Learned estimates of DFT results for possibly hypothetical materials (not simulated directly).

compound & symmetry & method & largest gap in the phonon spectrum [cm-1] \\
\hline
hexagonal Bi$_3$Ba$_5$ & P6$_3$/mcm, hexagonal & ML-r2SCAN+rVV10 & 0 \\
cubic GaO$_2$ & Pa$\bar{3}$, cubic & ML-r²SCAN & 140 \\